{"formula": "P63/mmc Pr(0001) on F-43m CdSe(110)", "xc": "ML-r2SCAN+rVV10 with HSE06 band edges", "remark": "this method failed a lab check; 4f levels left out", "n-SBH [eV]": -0.31}
{"formula": "a-SiSeS (atomic ratio Si:Se:S = 31:56:13)", "xc": "ML-r2SCAN with HSE06's shift", "remark": "a learned potential made the glass; this method failed a lab check", "estimated optical gap E_opt from Tauc extrapolation [eV]": 2.60}
{"formula": "Y3NiSn3", "sg": "No. 12", "case": "(11-2) surface plane", "xc": "ML-r2SCAN+rVV10", "work function [eV]": 3.92}
{"formula": "Er3Si5/H-terminated diamond(110)", "xc": "ML-r²SCAN", "areal energy density of the interface [J m⁻²]": 0.35}
{"formula": "Fe2AlAs3O12", "sg": "No. 65", "xc": "ML-r2SCAN+U", "heat of formation [eV/atom]": -1.76}
{"formula": "Mg8Hg8Cu16TeSe31", "sg": "No. 8", "xc": "ML-HSEsol", "estimated E_gap [eV]": 0.00}
{"formula": "Ba2PF", "sg": "No. 166", "xc": "ML-r2SCANh", "static dielectric constant": 19.6}
{"formula": "PtMnIr", "sg": "No. 12", "xc": "ML-r²SCAN", "heat of formation [eV/atom]": -0.38}
{"formula": "Ni5InAs", "sg": "P-4m2", "xc": "ML-r²SCAN", "bulk resistivity at room temperature [μΩ cm]": 15.0}
{"formula": "Mn5Nb3W6C10", "sg": "No. 156", "case": "(11-20) surface plane", "xc": "ML-r²SCAN", "meta-GGA (r2SCAN) adsorption energy for *Cl [eV]": -2.31}
{"formula": "CaS3", "sg": "No. 41", "xc": "ML-HSE", "clamped-ion dielectric permittivity ε(∞)": 4.90}
{"formula": "K2AgVSe4", "sg": "No. 70", "case": "Va_Se^× center, in the selenium-rich limit", "xc": "ML-r2SCAN+rVV10", "formation energy E_f [eV]": 2.42}
{"formula": "Mo4GaAlC2", "sg": "No. 187", "xc": "ML-r²SCAN", "remark": "without LO-TO splitting", "highest-frequency Γ mode without LO–TO splitting [1/cm]": 600}
{"formula": "Pd3AgZn12", "sg": "No. 123", "case": "(110) surface plane", "xc": "ML-r²SCAN", "γ_surf [J m⁻²]": 1.11}
{"formula": "SrPbS2", "sg": "No. 166", "case": "(10-14) surface plane", "xc": "ML-r2SCAN+rVV10", "γ_surf [J m⁻²]": 0.46}
{"formula": "AgScO2", "sg": "R-3m", "case": "interstitial Ag", "xc": "ML-DD-RSH-CAM", "remark": "further charges may be stable", "E(+1/0) - E_VBM [eV]": 3.46}